Estimates, from a fitted model

Columns: ML-estimated thermal conductivity k [W/(cm K)]; ML-estimated nanoindentation hardness [gigapascals]; ML-estimated shear modulus [GPa]
TlAs0.99P0.01S2: 0.0086, 0.35, 9.1
Ga3Sb4Nd3: 0.079, 3.4, 39.6
Cd3SnTe4Se: 0.0093, 1.3, 13.8